Compound	Space group	Functional	Elastic tensor component C12 [GPa]
monoclinic intermetallic Mn8Cr2Co	C2/m	ML-DFT (r2SCAN)	52
rhombohedral strontium rhodium oxide (Sr8Rh3O)	R-3m	ML-r2SCAN+rVV10	21
Ba3CaS4	P4/mmm	ML-r2SCAN+rVV10	36
cubic intermetallic ScMgNi4	F-43m	ML-DFT (r2SCAN)	115
tetragonal intermetallic DyTa6Pt6	I41md	ML-DFT (r2SCAN)	160
orthorhombic scandium gallium silicide (Sc2Ga3Si)	Pmm2	ML-DFT (r2SCAN)	64
monoclinic BiAsO3	P21/c	ML-r2SCAN+rVV10	21
cubic barium silver fluoride (Ba4Ag6F19)	I23	ML-DFT (r2SCAN)	39
orthorhombic intermetallic Sr3Al2	Pmmm	ML-DFT (r2SCAN)	16
orthorhombic intermetallic YNbPd2Sn2	Pmn21	ML-DFT (r2SCAN)	82
LaYRhPd	F-43m	ML-DFT (r2SCAN)	78
triclinic potassium selenide (K5Se3)	P-1	ML-r2SCAN+rVV10	13
tetragonal lanthanum aluminum bromide (La5Al4Br4)	I4/mcm	ML-r2SCAN+rVV10	34
orthorhombic intermetallic Sc2YAu3	Cmmm	ML-DFT (r2SCAN)	78
orthorhombic intermetallic Ca2YRh3	Cmmm	ML-DFT (r2SCAN)	58
Ca2Ni6Cu	C2/m	ML-DFT (r2SCAN)	85
triclinic Mo3TeO12	P1	ML-DFT (r2SCAN)	8
orthorhombic intermetallic ZrRh2Zn10	Cmcm	ML-DFT (r2SCAN)	92
hexagonal intermetallic CaCuAu	P-6m2	ML-DFT (r2SCAN)	77
Ba3Pt7Rh2	R-3m	ML-DFT (r2SCAN)	99
monoclinic intermetallic Ba2Mg16Ag	C2	ML-DFT (r2SCAN)	19
orthorhombic O5YAg6	Cmmm	ML-DFT (r2SCAN)	81
monoclinic bismuth tin sulfide (BiSnS3)	C2/m	ML-r2SCAN+rVV10	26
cubic magnesium yttrium selenide (MgY6Se8)	Fm-3m	ML-r2SCAN+rVV10	21
trigonal TlKPS3	P-3m1	ML-DFT (r2SCAN)	15
Si2O3F2	R-3m	ML-DFT (r2SCAN)	33
hexagonal Pt19CuCo4La6Ba2	P63/mmc	ML-DFT (r2SCAN)	107
TiV2CuPd2C3	C2/m	ML-DFT (r2SCAN)	141
monoclinic lithium tantalum oxide (Li5TaO5)	C2/c	ML-DFT (r2SCAN)	56
BaAgAu2Zn	I-4m2	ML-DFT (r2SCAN)	48
Cu2NiPt3	Cmmm	ML-DFT (r2SCAN)	176
orthorhombic intermetallic HfIn2Zn10	Fmmm	ML-DFT (r2SCAN)	63